Estimated by a model fitted to DFT

According to ML-estimated HSE06, Cl in place of one C atom next to a N atom occupying a C site in 3C-SiC (remark: shallow levels aren't counted) has a thermodynamic charge transition level (+3/+2) from the valence band of 1.2 eV. According to surrogate HSE06, a complex of an iron interstitial and a manganese interstitial in alpha-SnO (remark: shallow levels aren't counted) has a transition level above valence band (+2/+1) of 0.41 eV. According to ML-predicted HSE06, a Mo_Al substitution beside Mn in place of one Al atom in rhombohedral LaAlO3 (R-3c) (remark: shallow levels aren't counted) has a ε(-1/-2) − E_V of 4.83 eV. At the estimated HSE06 level, the Ti_Hf-Zn_Si pair in zircon-type HfSiO4 (remark: shallow levels aren't counted) shows a transition level for -3/-4 relative to the VBM of 7.18 eV. According to ML-HSE06, substitutional Ca on the Hf sublattice paired with interstitial C in monoclinic HfO2 (P21/c) (remark: shallow levels aren't counted) has a (-2/-3) level measured from the valence band maximum of 4.19 eV. At the ML-predicted HSE06 level, interstitial Be next to interstitial F in silicon (remark: shallow levels aren't counted) shows a E(+1/-1) − E_VBM of 1.04 eV. At the ML-estimated HSE06 level, a vacancy left by a missing Zr atom immediately neighbouring the Ca_Hf substitutional defect in Hf0.5Zr0.5O2 in hafnia's polar orthorhombic form, with Hf and Zr in alternate (001) planes (remark: shallow levels aren't counted) shows a transition level above valence band (-2/-3) of 2.02 eV. According to ML-HSE06, a Zr_Ga substitution beside an As_N substitution in alpha-GaN (remark: shallow levels aren't counted) has a +2/+1 charge-state transition energy above the VBM of 0.03 eV.